Q: What does ML-r2SCAN with HSE06 band edges give for Zr2Cu on GaN(0001) (remark: this method failed a lab check)?
A: The electron injection barrier is 1.0 eV.

Task: estimate the ML-HSE06 + SOC result for the In₀.₃₇₅Al₀.₆₂₅P/GaAs₀.₆₂₅P₀.₃₇₅ heterojunction grown on GaP(110) (remark: this method failed a lab check).
Answer: conduction band offset of GaAs₀.₆₂₅P₀.₃₇₅ with respect to In₀.₃₇₅Al₀.₆₂₅P 0.5 eV

Task: estimate the ML-r2SCAN+rVV10 result for amorphous C45Mg42B13 oxide (remark: a learned potential made the glass).
Answer: mass density 2.9 g/cm^3

Task: estimate the ML-r2SCAN with HSE06 band edges result for Nb on W's site in Ca3WO6 (R-3) (remark: further charges may be stable).
Answer: (+/0) charge transition level above the VBM 1.0 eV

Q: What does ML-r2SCAN give for Be₄SiN₄ (#215)?
A: The average electron effective mass is 0.4 m0.

Task: estimate the ML-r2SCAN result for the NbTe₂/4H-SiC(000-1) metal-semiconductor junction.
Answer: interfacial energy per unit area (γ_int) 1.7 J/m^2

Task: estimate the ML-r2SCAN result for NiReN2 (P63/mmc).
Answer: direction-averaged coefficient of linear thermal expansion (CLTE) at room temperature 6 ppm/K

Task: estimate the ML-r2SCAN result for K₂TaSbO₆ (#225).
Answer: shear modulus 137 GPa

Q: What does an ML model of a dielectric-dependent hybrid + SOC give for the Ba₀.₅Sr₀.₅Hf₀.₅Sn₀.₅O₃/PbTiO₃ heterojunction grown on Ba₀.₅Sr₀.₅Sn₀.₂₅Ti₀.₇₅O₃(001) (remark: this method failed a lab check)?
A: The valence band offset of Ba₀.₅Sr₀.₅Hf₀.₅Sn₀.₅O₃ with respect to PbTiO₃ is -1.7 eV.

Q: What does ML-r2SCAN give for Sc₇Al₂Ga₄ (#166)?
A: The enthalpy of formation is -0.5 eV/atom.

Task: estimate the ML-r2SCAN result for Sr₃PaO₆ (#148).
Answer: intraband plasma frequency 0.7 eV

Task: estimate the ML-HSE06 + SOC result for the ZnS₀.₃₁₂₅Se₀.₅₆₂₅Te₀.₁₂₅/Hg₀.₄₃₇₅Zn₀.₅₆₂₅S₀.₄₃₇₅Se₀.₄₃₇₅Te₀.₁₂₅ heterojunction grown on In₀.₄₃₇₅Al₀.₅₆₂₅As(001) (remark: this method failed a lab check).
Answer: conduction band offset of Hg₀.₄₃₇₅Zn₀.₅₆₂₅S₀.₄₃₇₅Se₀.₄₃₇₅Te₀.₁₂₅ with respect to ZnS₀.₃₁₂₅Se₀.₅₆₂₅Te₀.₁₂₅ -0.9 eV